Approximate values from a learned model for possibly hypothetical materials (not calculations):

ML-r2SCAN run on W3Mn on amorphous HfSiO4 with 7 O/nm² between them (remark: a learned potential made the glass) finished: unrelaxed interfacial separation energy per unit area = 1.31 J/m2
ML-r2SCAN run on tetragonal Li6ZnS4 [P42/nmc, No. 137] finished: r2SCAN-BTE orientationally averaged lattice thermal conductivity at 300 K in the isotopically pure limit = 3.8 W/(m·K)
an ML model of the study of adsorption in HSE06+D4 (starting from r2SCAN's structures) run on trigonal BaCoO2 (01-12) [P3121, No. 152] finished: H* adsorption energy ΔE_ads (hybrid DFT, HSE06+D4) = -0.27 eV
ML-r2SCAN on a learned potential's paths run on orthorhombic AlSiAs [Pmn21, No. 31], Al vacancy diffusion, ion charge: 3, path: the easiest finished: migration barrier = 1.42 eV
ML-HSE06 run on a-Si0.52Al0.39Ta0.09O1.85 (remark: a learned potential made the glass) finished: estimated E_gap (incl. tail states) = 5.32 eV
ML-r2SCAN run on orthorhombic RhTaB4 [Pbam, No. 55] finished: ΔEf = -0.39 eV atom⁻¹
ML-r2SCAN+rVV10 with HSE06 band edges run on R-3 CaSnO3(10-14) on P63/mmc BN(0001) finished: hole barrier from CaSnO3 into BN = -1.37 eV
ML-HSEsol run on monoclinic Ag16Cd7PdGe8Se24S8 [Cm, No. 8] finished: estimated band-gap energy = 0.79 eV